hexagonal germanium monophosphide in P6_3/mmc by ML-HSE06 → electronic permittivity 9.7
tetragonal CaGeTe2 in P4/mmm by ML-HSE06, on the structure from r2SCAN+rVV10 → electronic permittivity in HSE06 19.9
monoclinic CdTeI in C2/m by ML-r²SCAN → electronic permittivity by r2SCAN 6.54
V4O7 in P-1 by ML-HSE06 → electronic permittivity 7.09
monoclinic Bi2Ga3InP2 in P2_1 by ML-HSE06, on the structure from r2SCANh → electronic permittivity in HSE06 14.4
triclinic Be19N12S in P1 by ML-r²SCAN → electronic permittivity 4.53
monoclinic V2Al2ScO9 in Cm by ML-r²SCAN → electronic permittivity 4.99
orthorhombic ErAsTe in Pnma by ML-r²SCAN → electronic permittivity by r2SCAN 19.3